ML estimates for possibly hypothetical materials.

Crystal & Functional & γ$_{int}$ [J/m²] \\
\hline
Hf$_{2}$Ni on top of AlAs (001) & ML-r2SCAN meta-GGA & 0.32 \\
YGe on top of α-Ga$_{2}$O$_{3}$ (0001) & ML-r2SCAN meta-GGA & -4.91 \\
TaIr on GaP(001) & ML-r2SCAN meta-GGA & 1.10 \\
NiSi on top of AlGaN$_{2}$ (10$\bar{1}$0) & ML-r2SCAN meta-GGA & 1.62 \\
PdCu on top of InGaP$_{2}$ (110) & ML-r2SCAN meta-GGA & -0.18 \\
Zr$_{3}$Cu$_{4}$Si$_{2}$ on top of GaN (000$\bar{1}$) & ML-r2SCAN meta-GGA & -0.40 \\
CuS on α-Ga2O3(0001) & ML-r2SCAN meta-GGA & 1.35 \\
Ta$_{2}$Ni on top of Ge (001) & ML-r2SCAN meta-GGA & 0.69 \\
CuGa2 on ZnS(110) & ML-r2SCAN meta-GGA & 0.68 \\
ScNi2 on InP(001) & ML-r2SCAN meta-GGA & -0.32 \\
Zr$_{3}$Ga$_{2}$ on top of InP (110) & ML-r2SCAN meta-GGA & -0.64 \\
Ti$_{2}$Pd$_{3}$ on top of Si (001) & ML-r2SCAN meta-GGA & 0.08 \\
LaZn5 on Ge(110) & ML-r2SCAN meta-GGA & 0.40 \\
Gd3Si5 on GaP(110) & ML-r2SCAN meta-GGA & -0.11 \\
Ta$_{5}$Sb$_{4}$ on top of Ge (110) & ML-r2SCAN meta-GGA & 0.96 \\
HfB$_{2}$ on top of Ge (111) & ML-r2SCAN meta-GGA & 1.93 \\
ScGa on top of BP (001) & ML-r2SCAN meta-GGA & 0.38 \\
BaSi on 3C-SiC(110) & ML-r2SCAN meta-GGA & 1.95 \\
VRh$_{3}$ on top of diamond (110) & ML-r2SCAN meta-GGA & 3.98 \\
YH$_{2}$ on top of AlAs (001) & ML-r2SCAN meta-GGA & -0.18 \\
Zr$_{3}$In on top of H-terminated diamond (001) & ML-r2SCAN meta-GGA & 1.58 \\
Ca$_{5}$Ag$_{3}$ on top of ZnS (110) & ML-r2SCAN meta-GGA & -2.52 \\
ZrNi$_{3}$ on top of GaN (000$\bar{1}$) & ML-r2SCAN meta-GGA & 1.43 \\
PdAs$_{2}$ on top of GaN (0001) & ML-r2SCAN meta-GGA & 1.80 \\